Properties predicted by machine learning (not first-principles results).

O6 Ru1 Sc1 Sr2 [Fm-3m], 300 K
functional: ML-r²SCAN
lattice thermal conductivity without isotope scattering: 6 W/(m K)

BL Bi2Te2S
functional: ML-r²SCAN+rVV10
remark: this method failed a lab check
work of separation W_sep: 0.29 J m⁻²

amorphous Al58Si26P11Zn5 oxide
functional: ML-r²SCAN with HSE06's shift
remark: a learned potential made the glass; this method failed a lab check
estimated band gap energy by the Tauc method: 5.8 eV

Rb3LaO3 [Imma], (011) surface, from the bulk band edges
functional: ML-HSE
ionization potential (IP): 2.6 eV

Fm-3m Ag(111) on Pmc21 InGaN2(100) [wurtzite (11-20)]
functional: ML-r²SCAN+rVV10 with HSE06 band edges
remark: this method failed a lab check
electron barrier height: 0.3 eV

RuNbO4 [Cmmm]
functional: ML-r²SCAN+rVV10
E_f: -2.1 eV per atom

a-As–Se (48 at.% As and 52 at.% Se)
functional: an ML model of a learned potential
density ρ: 4.3 g/cm³

Cr1 Mn3 O9 [C2/c]
functional: ML-HSE
optical permittivity ε_opt: 6.4

I4/m Ti5Te4(110) on P-3m1 CaMg2As2(0001)
functional: ML-r²SCAN+rVV10 with HSE06 band edges
remark: this method failed a lab check
electron barrier height: 1.1 eV

Al2 Hf1 Ir1 [Cmcm]
functional: an ML model of the bands' velocities (r²SCAN, with PBEsol's spin-orbit correction)
plasma energy ħω_p (r2SCAN): 4.1 eV

As1 Cu1 O2 Pd1 [Cmc2_1]
functional: ML-HSE
estimated band-gap energy: 0.0 eV

Zr–Ni–W metallic glass (58 at.% Zr, 34 at.% Ni and 8 at.% W)
functional: ML-r²SCAN
remark: a learned potential made the glass
density ρ: 8.1 g/cm³